# Output of a DFT surrogate for possibly hypothetical materials (not first-principles results)

amorphous Ca52Zn27S21 oxide by ML-r2SCAN+rVV10 (remark: a learned potential made the glass) → ρ 3.7 g/cm^3
HfSe₂ (P-3m1, no. 164), Hf interstitial by ML-r2SCAN+rVV10 with HSE06 band edges (remark: further charges may be stable) → donor level (+1/0) above Ev 1.1 eV